* Cr2ScSbO6 [C2/m]: ML-HSE06 predicted band gap Eg 2.7 eV
* UGeTe4 [Cmc21, #36]: ML-r2SCAN effective mass (holes) 2.2 m₀
* MgZrRh [Pnma, #62]: ML-r2SCAN plasma energy 3.3 eV
* Ag5PdPt10 [R3m]: ML-r2SCAN (remark: without LO-TO splitting) highest optical phonon frequency at Γ 229 cm⁻¹
* SrCoPoO5 [C2/c, #15]: ML-HSE06 predicted band gap Eg 0.8 eV
* TaPd3/H-terminated diamond (110) contact: ML-r2SCAN with HSE06 band edges (remark: this method failed a lab check) ΦBn 4.9 eV
* 2L-TiSe2: ML-r2SCAN+rVV10 (remark: this method failed a lab check) reversible work of separation per unit interface area 0.33 J/m²
* zinc blende-type BN (110) covered by Tl (0001): ML-r2SCAN+rVV10 (remark: this method failed a lab check) interfacial cleavage energy 0.4 J/m²